Ba2SmMgN3 in P21 by ML-r2SCAN+rVV10 (remark: without LO-TO splitting) -> highest Γ-point phonon frequency 575 cm-1
MnNi5Ge3 in P42/mmc by ML-r²SCAN -> bulk modulus B 164 GPa
Y4Pd2V5 in R3m by ML-r²SCAN -> bulk modulus B 76 GPa
InAsSb (Sb content 6.25%)/In0.125Al0.75Ga0.125Sb on a (001) In0.875Al0.125As substrate by ML-HSE06 + spin-orbit coupling (remark: this method failed a lab check) -> electron barrier from InAs0.9375Sb0.0625 into In0.125Al0.75Ga0.125Sb 1.28 eV
amorphous Si56P35Y9 oxide by ML-r²SCAN (remark: a learned potential made the glass) -> static dielectric constant ε0 4.84
a-Si0.92Zr0.05Ta0.03O1.811N0.136 by ML-r2SCAN with HSE06's shift (remark: a learned potential made the glass; this method failed a lab check) -> estimated Tauc band gap 5.40 eV
titanium (10-10)/1L-SnS by ML-r2SCAN+rVV10 -> unrelaxed work of adhesion 4.80 J/m^2
ordered CuIn0.5Al0.5Te2 in I-4, substitutional Si impurity at the Al site by ML-r2SCAN+rVV10 with HSE06 band edges (remark: further charges may be stable) -> (0/-1) thermodynamic transition level above the valence band edge 1.23 eV
Ta in Ti at 600 K by ML-r²SCAN -> ΔG_seg at grain boundaries -0.21 eV
Rb2NiCrF7 in Imma by ML-HSE -> estimated Eg 5.31 eV
iridium (001) on top of olivine-type beryllium aluminate (101) by ML-r2SCAN+rVV10 with HSE06 band edges -> Ec − EF at the interface 4.94 eV
tantalum arsenide (001) [I4_1md]/HZO (102) [P2_1] [ferroelectric hafnia (210)] stack by ML-r2SCAN+rVV10 with HSE06 band edges (remark: this method failed a lab check) -> Ec − EF at the interface 1.25 eV
c-BN (001) contacted by trinickel silicide by ML-r²SCAN -> interface energy 4.11 J/m^2
bilayer CdAl2S4 by ML-r2SCAN+rVV10 (remark: this method failed a lab check) -> separation energy per unit area 0.307 J/m^2
HfTaRhIr in F-43m by ML-r²SCAN -> plasma frequency 5.77 eV
Sc4TaV3O16 in C222, interstitial Ta by ML-r2SCAN with HSE06 band edges (remark: further charges may be stable) -> (0/-1) thermodynamic transition level above the valence band edge 4.04 eV